Learned estimates of DFT results for materials that may not exist (not first-principles results):

glassy indium gallium oxide (Ga/(In+Ga) = 0.5)
functional: ML-r²SCAN+rVV10
remark: a learned potential made the glass
Young's modulus: 113 GPa

glassy Si-B (9 at.% B, balance Si, 2.364 g/cm3)
functional: ML-r²SCAN+rVV10
remark: a learned potential made the glass
Young's modulus: 122 GPa

amorphous C40Ti45Se15
functional: ML-r²SCAN+rVV10
remark: a learned potential made the glass
Young's modulus: 145 GPa

amorphous Si48Ti36Y16 oxide
functional: ML-r²SCAN+rVV10
remark: a learned potential made the glass
Young's modulus: 84 GPa

glassy AlYOx (Al:Y = 89:11)
functional: ML-r²SCAN+rVV10
remark: a learned potential made the glass
Young's modulus: 149 GPa

glassy Sc₀.₄₇In₀.₄₂Ge₀.₁₁O₁.₅₅
functional: ML-r²SCAN+rVV10
remark: a learned potential made the glass
Young's modulus: 116 GPa

amorphous B46Si42La12 oxynitride with 24% N
functional: ML-r²SCAN+rVV10
remark: a learned potential made the glass
Young's modulus: 72 GPa

glassy Sn₀.₅₈Ga₀.₃₁Zn₀.₁₁O₁.₇₃
functional: ML-r²SCAN+rVV10
remark: a learned potential made the glass
Young's modulus: 127 GPa

amorphous Fe80Zr12P5Co3
functional: ML-r2SCAN
remark: a learned potential made the glass; the modulus is about 15% above a fully relaxed glass's
Young's modulus: 132 GPa

amorphous Sb23Ag2Se75
functional: ML-r²SCAN+rVV10
remark: a learned potential made the glass
Young's modulus: 17.9 GPa

melt-quenched amorphous Y₀.₄₄Ni₀.₂₉Hf₀.₂₇
functional: ML-r2SCAN
remark: a learned potential made the glass; the modulus is about 15% above a fully relaxed glass's
Young's modulus: 52.7 GPa

glassy Sb₀.₉₆Ga₀.₀₄
functional: ML-r²SCAN+rVV10
remark: a learned potential made the glass
Young's modulus: 32.3 GPa